Machine-learning estimates, not calculations

## 4H-SiC (P63mc), C_Si-Cu_i complex
ML-estimated HSE06 results
energy lowering upon pairing, C_Si(0) + Cu_i(+1) → C_Si–Cu_i(+1): 0.79 eV

## o-HfO2 (Pca21), nearest-neighbor pair of a V_Hf vacancy and a Lu atom occupying a Hf site
ML-HSE06 results
fixed-charge binding energy (q = -3): -0.08 eV

## α-Al2O3, As_Al-K_Al pair
surrogate HSE06 results
defect-pair binding energy for As_Al(+2) + K_Al(-1) → As_Al–K_Al(+1): 1.59 eV